Approximate values from a learned model for known or invented materials.

non-crystalline Ta0.55Ge0.26Zr0.19O2.27
functional: ML-r²SCAN+rVV10
remark: a learned potential made the glass
Young's modulus: 87 GPa

non-crystalline silicon titanium oxynitride (Ti/(Si+Ti) = 0.21, N/(N+O) = 0.5)
functional: ML-r²SCAN+rVV10
remark: a learned potential made the glass
Young's modulus: 150 GPa

a-Zr0.72B0.18Ta0.1
functional: ML-DFT (r2SCAN)
remark: a learned potential made the glass; the modulus is about 15% above a fully relaxed glass's
Young's modulus: 88 GPa

non-crystalline Mg0.41Hf0.28Ti0.26Ta0.05O1.61
functional: ML-r²SCAN+rVV10
remark: a learned potential made the glass
Young's modulus: 131 GPa

non-crystalline Mg0.44Ta0.26Ca0.25B0.05O1.42
functional: ML-r²SCAN+rVV10
remark: a learned potential made the glass
Young's modulus: 100 GPa

amorphous As15Sb6Se79
functional: ML-r²SCAN+rVV10
remark: a learned potential made the glass
Young's modulus: 13.7 GPa

non-crystalline Te0.68Si0.17Ge0.1Sb0.05
functional: ML-r²SCAN+rVV10
remark: a learned potential made the glass
Young's modulus: 18.3 GPa

non-crystalline Se0.72In0.12Ge0.09Sn0.07
functional: ML-r²SCAN+rVV10
remark: a learned potential made the glass
Young's modulus: 20.5 GPa

non-crystalline C0.6Zr0.28N0.12 (ρ = 2.968 g/cm³)
functional: ML-r²SCAN+rVV10
remark: a learned potential made the glass
Young's modulus: 338 GPa

non-crystalline Mg0.67Hf0.33O1.33
functional: ML-r²SCAN+rVV10
remark: a learned potential made the glass
Young's modulus: 135 GPa

non-crystalline Hf0.72Si0.28O2
functional: ML-r²SCAN+rVV10
remark: a learned potential made the glass
Young's modulus: 120 GPa

a-Ni0.58Al0.24Ta0.11P0.07
functional: ML-DFT (r2SCAN)
remark: a learned potential made the glass; the modulus is about 15% above a fully relaxed glass's
Young's modulus: 139 GPa

non-crystalline Al0.41P0.27W0.24Ga0.08O2.13
functional: ML-r²SCAN+rVV10
remark: a learned potential made the glass
Young's modulus: 58 GPa

non-crystalline Ti0.75Nb0.25O2.12
functional: ML-r²SCAN+rVV10
remark: a learned potential made the glass
Young's modulus: 109 GPa

non-crystalline Si0.73Nb0.27
functional: ML-DFT (r2SCAN)
remark: a learned potential made the glass; the modulus is about 15% above a fully relaxed glass's
Young's modulus: 142 GPa

amorphous Zr46Hf34P20
functional: ML-DFT (r2SCAN)
remark: a learned potential made the glass; the modulus is about 15% above a fully relaxed glass's
Young's modulus: 111 GPa